{"formula": "In4AgAs3", "sg": "P-3m1", "xc": "ML-r²SCAN+rVV10", "bulk modulus B_0 [GPa]": 54}
{"formula": "OFe2OsC", "sg": "Cmcm", "xc": "ML-DFT (r2SCAN)", "bulk modulus B_0 [GPa]": 183}